interface of K0.5Na0.5Ta0.25Nb0.75O3 with K0.5Ag0.5Ta0.75Sb0.25O3 (substrate: SrTiO3(001)) by an ML model of a dielectric-dependent hybrid+SOC (remark: this method failed a lab check) => valence band step from K0.5Ag0.5Ta0.75Sb0.25O3 to K0.5Na0.5Ta0.25Nb0.75O3 -0.12 eV
interface of lead titanate with silver niobate (substrate: BaTi0.25Ge0.75O3(001)) by an ML model of a dielectric-dependent hybrid+SOC (remark: this method failed a lab check) => valence band step from AgNbO3 to PbTiO3 0.32 eV
interface of β-Al0.5In0.25Ga1.25O3 with β-AlGa0.5In0.5O3 (substrate: β-Al0.25Ga1.75O3(010)) by an ML model of a dielectric-dependent hybrid+SOC (remark: this method failed a lab check) => valence band step from β-AlIn0.5Ga0.5O3 to β-Al0.5In0.25Ga1.25O3 0.13 eV
PbTiO3/La0.5Y0.5Al0.5Sc0.5O3 on NdScO3(001) by an ML model of a dielectric-dependent hybrid+SOC (remark: this method failed a lab check) => valence band step from La0.5Y0.5Al0.5Sc0.5O3 to PbTiO3 1.21 eV
interface of potassium tantalate with Y0.5La0.5ScO3 (substrate: Ba0.5Sr0.5TiO3(001)) by an ML model of a dielectric-dependent hybrid+SOC (remark: this method failed a lab check) => valence band step from La0.5Y0.5ScO3 to KTaO3 -0.15 eV
interface of Ba0.5Sr0.5Sn0.25Ge0.75O3 with Na0.5K0.5TaO3 (substrate: KTa0.5Nb0.5O3(001)) by an ML model of a dielectric-dependent hybrid+SOC (remark: this method failed a lab check) => valence band step from K0.5Na0.5TaO3 to Ba0.5Sr0.5Sn0.25Ge0.75O3 0.34 eV
interface of SrTi0.5Zr0.5O3 with KNb0.5Ta0.5O3 (substrate: SrTiO3(001)) by an ML model of a dielectric-dependent hybrid+SOC (remark: this method failed a lab check) => valence band step from KTa0.5Nb0.5O3 to SrZr0.5Ti0.5O3 -0.05 eV
interface of potassium tantalate with Ba0.5Pb0.5Hf0.25Sn0.75O3 (substrate: SrTiO3(001)) by an ML model of a dielectric-dependent hybrid+SOC (remark: this method failed a lab check) => valence band step from Ba0.5Pb0.5Hf0.25Sn0.75O3 to KTaO3 -0.56 eV
interface of PbTi0.25Zr0.75O3 with potassium tantalate (substrate: Sr0.5Pb0.5Hf0.75Ti0.25O3(001)) by an ML model of a dielectric-dependent hybrid+SOC (remark: this method failed a lab check) => valence band step from KTaO3 to PbZr0.75Ti0.25O3 0.86 eV
interface of Ca0.5Pb0.5Zr0.75Hf0.25O3 with NaSb0.5Ta0.5O3 (substrate: AgNbO3(001)) by an ML model of a dielectric-dependent hybrid+SOC (remark: this method failed a lab check) => valence band step from NaTa0.5Sb0.5O3 to Ca0.5Pb0.5Zr0.75Hf0.25O3 1.62 eV
interface of lead hafnate with Sr0.5Ba0.5ZrO3 (substrate: SrZr0.5Ti0.5O3(001)) by an ML model of a dielectric-dependent hybrid+SOC (remark: this method failed a lab check) => valence band step from Ba0.5Sr0.5ZrO3 to PbHfO3 1.22 eV
LaGaO3/CaZr0.5Ge0.5O3 on SrTiO3(001) by an ML model of a dielectric-dependent hybrid+SOC (remark: this method failed a lab check) => valence band step from CaZr0.5Ge0.5O3 to LaGaO3 0.42 eV
interface of SrGe0.75Zr0.25O3 with lanthanum aluminate (substrate: SrTiO3(001)) by an ML model of a dielectric-dependent hybrid+SOC (remark: this method failed a lab check) => valence band step from LaAlO3 to SrZr0.25Ge0.75O3 -0.08 eV
LaAl0.5In0.5O3/AgSbO3 on LaGa0.25In0.75O3(001) by an ML model of a dielectric-dependent hybrid+SOC (remark: this method failed a lab check) => valence band step from AgSbO3 to LaAl0.5In0.5O3 -0.73 eV
interface of strontium zirconate with Y0.5La0.5LuO3 (substrate: NaNbO3(001)) by an ML model of a dielectric-dependent hybrid+SOC (remark: this method failed a lab check) => valence band step from La0.5Y0.5LuO3 to SrZrO3 -1.07 eV
interface of β-Ga1.25Al0.75O3 with β-AlGaO3 (substrate: β-Al0.25In0.25Ga1.5O3(010)) by an ML model of a dielectric-dependent hybrid+SOC (remark: this method failed a lab check) => valence band step from β-AlGaO3 to β-Al0.75Ga1.25O3 0.03 eV